Predictions of a model fitted to DFT for real and hypothetical materials

LaSc3Bi8Ta4O28 (space group P2/m) / ML-r2SCANh / estimated band gap: 3.47 eV
orthorhombic BaSr₂PbTe₄ (space group Cmmm, #65) / ML-DFT-r2SCAN / estimated band gap: 2.28 eV
Ag2InGaTe4 (space group I-4) / ML-r2SCAN and r2SCAN+rVV10 / electronic permittivity: 9.9
Sb(0001) on Ti-ended Ti2AlN(0001) (211 MAX structure) / ML-r2SCAN+rVV10 (remark: this method failed a lab check) / work of separation: 2.17 J/m²
trigonal Ra₂InMoO₆ (space group P3₁21, #152) / ML-r2SCAN+U / estimated band gap: 1.28 eV
monoclinic Y₃InCo₄Cu₂ (space group C2/m, #12) / ML-DFT-r2SCAN / bulk modulus: 96 GPa
BeGaYO4 (space group P-421m), (100) surface / ML-DFT-r2SCAN / surface energy: 1.22 J/m2
LiBiTe2 (space group R-3m), interstitial H, in the growth that favours it most / ML-r2SCAN+rVV10 with HSE06 band edges (remark: further charges may be stable) / formation energy with Fermi level in mid gap: 1.72 eV
Si in hcp Co at 650 K / ML-DFT-r2SCAN / free energy of segregation to grain boundaries: -0.26 eV
Zn0.625Cd0.375Se/AlAs on InP(110) / ML-HSE06+SOC (remark: this method failed a lab check) / electron barrier from the first layer into the second: 0.62 eV
InP/In₀.₈₁₂₅Al₀.₁₈₇₅As₀.₇₅P₀.₂₅ heterojunction on a (001) GaAs substrate / ML-HSE06+SOC (remark: this method failed a lab check) / electron barrier from the first layer into the second: -0.05 eV
amorphous Ga–Zn–Ge–O (15 at.% Ga, 14.2 at.% Zn, 11.4 at.% Ge and 59.4 at.% O) / ML-DFT-r2SCAN (remark: a learned potential made the glass) / static dielectric constant: 10.9